Machine-learning estimates for possibly hypothetical materials (not first-principles results):

crystal & space group & case & functional & result \\
\hline
Mg$_{3}$RhC$_{3}$N$_{3}$ & P6$_{3}$/m & at 300 K & ML-DFT-r2SCAN & lattice thermal conductivity κ$_{pure}$ of isotopically pure material 5.2 W m⁻¹ K⁻¹ \\
AgNa$_{2}$KBr$_{4}$ & Cmcm & at 300 K & ML-r2SCAN+rVV10 & lattice thermal conductivity κ$_{pure}$ of isotopically pure material 0.51 W m⁻¹ K⁻¹ \\
europous iodide (EuI$_{2}$) & P$\bar{3}$m1 & at 300 K & ML-r2SCAN+rVV10 & lattice thermal conductivity κ$_{pure}$ of isotopically pure material 1.45 W m⁻¹ K⁻¹ \\
Hg$_{3}$Zn$_{5}$Te$_{5}$Se$_{3}$ & P$\bar{1}$ & - & ML-r2SCAN+rVV10 & mean κ$_{lat}$ at 300 K with no phonon–isotope scattering (r2SCAN phonon BTE) 0.80 W m⁻¹ K⁻¹ \\
Ga$_{2}$MgTe$_{4}$ & R$\bar{3}$m & at 300 K & ML-r2SCAN+rVV10 & lattice thermal conductivity κ$_{pure}$ of isotopically pure material 5.0 W m⁻¹ K⁻¹ \\
H$_{20}$C$_{20}$I$_{4}$N$_{6}$O$_{3}$ & P2$_{1}$3 & - & ML-r2SCAN+D4 & mean κ$_{lat}$ at 300 K with no phonon–isotope scattering (r2SCAN phonon BTE) 0.68 W m⁻¹ K⁻¹ \\
La2FePtO6 & P-1 & at 300 K & ML-r2SCAN+U & lattice thermal conductivity κ$_{pure}$ of isotopically pure material 3.4 W m⁻¹ K⁻¹ \\
gadolinium stannate (Gd$_{2}$Sn$_{2}$O$_{7}$) & C2/m & at 300 K & ML-DFT-r2SCAN & lattice thermal conductivity κ$_{pure}$ of isotopically pure material 4.4 W m⁻¹ K⁻¹ \\
ordered In$_{0.2}$Al$_{0.8}$As & P3m1 & temperature: 300 & ML-r2SCAN+rVV10 & mean κ$_{lat}$ at 300 K with no phonon–isotope scattering (r2SCAN phonon BTE) 27.4 W m⁻¹ K⁻¹ \\
Cs4ZnSnSb2Se2 & C2/m & - & ML-DFT-r2SCAN & mean κ$_{lat}$ at 300 K with no phonon–isotope scattering (r2SCAN phonon BTE) 0.45 W m⁻¹ K⁻¹ \\
gallium monosulfide (GaS) & Pnnm & at 300 K & ML-DFT-r2SCAN & lattice thermal conductivity κ$_{pure}$ of isotopically pure material 11.9 W m⁻¹ K⁻¹ \\
wakefieldite (yttrium vanadate) & - & at 300 K & ML-DFT-r2SCAN & lattice thermal conductivity κ$_{pure}$ of isotopically pure material 9.1 W m⁻¹ K⁻¹ \\
SrCaTaNbO7 & P-3m1 & temperature: 300 & ML-DFT-r2SCAN & mean κ$_{lat}$ at 300 K with no phonon–isotope scattering (r2SCAN phonon BTE) 2.54 W m⁻¹ K⁻¹ \\
ScGeSb$_{3}$Se$_{7}$ & C2/c & at 300 K & ML-r2SCAN+rVV10 & lattice thermal conductivity κ$_{pure}$ of isotopically pure material 1.00 W m⁻¹ K⁻¹ \\
ZnTlCsSiTe$_{4}$ & C2/c & - & ML-DFT-r2SCAN & mean κ$_{lat}$ at 300 K with no phonon–isotope scattering (r2SCAN phonon BTE) 0.240 W m⁻¹ K⁻¹ \\
AlCoO$_{2}$ & R$\bar{3}$m & - & ML-DFT-r2SCAN & mean κ$_{lat}$ at 300 K with no phonon–isotope scattering (r2SCAN phonon BTE) 62 W m⁻¹ K⁻¹ \\